# Output of a DFT surrogate for real and hypothetical materials

Calculations on an Al₀.₅Ti₀.₅O₁.₅N₀.₁₇/MoTe₂ monolayer stack with ML-r²SCAN with hybrid band edges (remark: a learned potential made the glass; this method failed a lab check) yield an electron injection barrier of 0.35 eV.